Surrogate-model predictions

A defect pair of a substitutional beryllium impurity at the carbon site and a substitutional fluorine impurity at the carbon site in 4H-CSi was studied in surrogate HSE06, where its binding energy Eb (Be_C (q = -1) + F_C (q = +1) ⇌ (Be_C-F_C) (q = 0), energy released on pairing) equals 2.3 eV.